crystal	symmetry	theory	resistivity–mean free path product along the worst axis [×10⁻¹⁶ Ω m²]
Ti5BSn3	P6_3/mcm	ML-DFT (r2SCAN)	34.3
CuMnGeTe4	Imma	ML-DFT (r2SCAN)	32.9
NbPdOS	Pmna	ML-r2SCAN+rVV10	117
ZrHf2Pt2	P4/mbm	ML-DFT (r2SCAN)	23.8